Machine-learning estimates for materials that may not exist:

ML-r2SCAN meta-GGA run on Pb2Cu(VO4)2 (P-1) finished: E_form = -1.93 eV/atom
ML-HSE06+SOC run on In0.75Ga0.25As0.3125P0.6875–InP heterointerface, strained to GaAs (110) (remark: this method failed a lab check) finished: VBO (In0.75Ga0.25As0.3125P0.6875 relative to InP) = 0.13 eV
ML-HSE06 hybrid DFT run on tetragonal LiClF4 (I-4, #82) finished: optical permittivity ε_opt = 2.14
ML-r²SCAN with hybrid band edges, after melting in r²SCAN run on amorphous Al0.6Y0.4O1.29N0.14 on Si (remark: this method failed a lab check) finished: conduction band discontinuity (barrier for electrons) = 1.59 eV